Machine-learning estimates, not calculations

When a complex of substitutional N on the Sb sublattice and a Se_Sb substitution in zinc-blende GaSb is calculated with surrogate HSE06, the pair binding energy for a Fermi level at the conduction band's bottom is 0.12 eV.
When Sr substituting for Al and a single Ga atom replacing Al on neighbouring sites in w-AlN is calculated with ML-estimated HSE06, the neutral binding energy is 0.07 eV.